| formula | space group | system | method | remark | result |
|---|---|---|---|---|---|
| amorphous Si87Y8Cr5 oxide | - | - | ML-DFT (r2SCAN) | a learned potential made the glass | formation energy -2.95 eV/atom |
| Ba8Bi6Pb4O3 | Cc | Ba migration by the interstitial mechanism, charge: 2, path: the easiest | ML-r2SCAN+rVV10 on a learned potential's paths | - | migration barrier 0.63 eV |
| a-Si0.65Mg0.35O0.49N0.77 | - | - | ML-r2SCAN+rVV10 | a learned potential made the glass | Young's modulus 168 GPa |
| Bi2S2Te | P3m1, no. 156 | missing bismuth atom, in the growth regime where the defect forms most readily | ML-r2SCAN+rVV10 with HSE06 band edges | further charges may be stable | formation energy with Fermi level in mid gap 1.26 eV |